Machine-learning estimates, not calculations

Pnma YCuS2(100) on Pmn21 Cu3AsS4(110) by surrogate r2SCAN+rVV10 -> ideal work of separation (W_sep) 0.37 J/m^2
Zr2InN(10-10) with a Cr3C(001) overlayer by surrogate r2SCAN+rVV10 -> ideal work of separation (W_sep) 2.95 J/m^2
LaZn(111) with a SrPd2(111) overlayer by surrogate r2SCAN+rVV10 -> ideal work of separation (W_sep) 2.45 J/m^2
Zr3AlN(021) with a Cu3Al(001) overlayer by surrogate r2SCAN+rVV10 -> ideal work of separation (W_sep) 3.36 J/m^2
MgSe2(110) with an IrO2(110) overlayer by surrogate r2SCAN+rVV10 (remark: this method failed a lab check: work of separation) -> ideal work of separation (W_sep) 2.53 J/m^2
Pm-3m SrTiO3(100) on Fm-3m KH(100) by surrogate r2SCAN+rVV10 -> ideal work of separation (W_sep) 1.8 J/m^2
ScGe(001) with a Sr(0001) overlayer by surrogate r2SCAN+rVV10 -> ideal work of separation (W_sep) 1.43 J/m^2
Bi2GeO5(110) with a Sr2Ge(001) overlayer by surrogate r2SCAN+rVV10 -> ideal work of separation (W_sep) 1.95 J/m^2
TiO(20-1) with a Pt(100) overlayer by surrogate r2SCAN+rVV10 -> ideal work of separation (W_sep) 4.39 J/m^2
Bi2O3(010) with a Ti5Te4(110) overlayer by surrogate r2SCAN+rVV10 (remark: this method failed a lab check: work of separation) -> ideal work of separation (W_sep) 0.56 J/m^2
Ca(001) on LaScO3(001) (orthorhombic perovskite structure) by surrogate r2SCAN+rVV10 (remark: this method failed a lab check: a work of adhesion's change between two substrates) -> separation work 1.22 J/m^2
YTaO4(001) with a LaTaO4(100) overlayer by surrogate r2SCAN+rVV10 -> ideal work of separation (W_sep) 1.04 J/m^2